Estimated by a model fitted to DFT

estimated r²SCAN+rVV10 predicts that C2/c VS4(11-1) on Pnma PbBr2(001) has a W_sep of 0.27 J m⁻².